Approximate values from a learned model for known or invented materials (not first-principles results)

When Hf$_5$Sn$_3$/diamond(110) is calculated with ML-r²SCAN, the interfacial energy is 3.13 J/m2.
When YCo$_5$/InAlAs$_2$(001) is calculated with ML-r²SCAN, the interfacial energy is 0.31 J/m2.
We ran ML-r²SCAN on Rh$_2$Sn/AlN(10-10) and found that its interfacial energy is 2.25 J/m2.
We ran ML-r²SCAN on Au$_3$Cu/c-BN(110) and found that its interfacial energy is 3.75 J/m2.